Surrogate-model predictions

[ML-estimated r2SCAN+rVV10] interface between Ni (111) and Ta-ended Ta2N (0001) (remark: this method has passed no lab check, and failed one on pairs that react): work of separation (WoS) = 5.6 J/m2